P4/mmm TiAlN2(001) [rock salt (100)] deposited on F-43m GaP(100), coincidence cell 2 by ML-r2SCAN+rVV10 with HSE06 band edges (remark: this method failed a lab check) -> electron barrier 1.1 eV